Surrogate-model predictions

## bulk 2H-MoS2, complex of a F interstitial and interstitial H
ML-predicted HSE06 results
binding energy (positive if they attract) (between neutral defects): 1.89 eV

## monoclinic HfO2, Li_Hf-V_Hf pair
ML-predicted HSE06 results
binding energy for E_F pinned at mid-gap: -1.51 eV

## wurtzite AlN (P63mc), interstitial potassium beside silicon in place of one nitrogen atom
ML-predicted HSE06 results
charge-conserving binding energy for Si_N(+2) + K_i(+1) → Si_N–K_i(+3): -0.37 eV

## wurtzite GaN, extra, interstitial fluorine atom paired with a gallium interstitial
estimated HSE06 results
complex binding energy with E_F at the conduction band's bottom: 1.11 eV

## cubic diamond (C), Zn atom occupying a C site beside Ge replacing a C atom
ML-predicted HSE06 results
pair binding energy at total charge -2: -1.93 eV

## α-quartz SiO2 (P3221), iron interstitial paired with a potassium interstitial
surrogate HSE06 results
binding energy (positive if they attract) (Fe_i(+1) + K_i(+1) → Fe_i–K_i(+2)): -0.95 eV

## CuAu-type InGaAs2, P-on-Ga substitution in the first coordination shell of Sn occupying one In site, an ordered alloy
estimated HSE06 results
pair binding energy (P_Ga(0) + Sn_In(+1) → P_Ga–Sn_In(+1)): 0.09 eV

## theta-Al2O3, Al_i-F_i complex
estimated HSE06 results
energy released by the reaction Al_i(+3) + F_i(-1) → Al_i–F_i(+2): 2.41 eV

## litharge-type SnO, In atom occupying a Sn site beside Be replacing a Sn atom
ML-HSE06 results
binding energy in the neutral charge state: 0.16 eV

## ZB InP, Ba on In's site next to N on P's site
estimated HSE06 results
binding energy (positive if they attract) (Ba_In(+1) + N_P(0) → Ba_In–N_P(+1)): 0.74 eV

## monoclinic ZrO2, Al at a Zr site next to Cd in place of one Zr atom
ML-HSE06 results
reaction energy gain for Al_Zr(0) + Cd_Zr(0) → Al_Zr–Cd_Zr(0): 1.22 eV

## rutile SnO2, Cl_O substitutional defect and Nb substituting for Sn on neighbouring sites
ML-estimated HSE06 results
binding energy (positive if they attract) (between neutral defects): -0.37 eV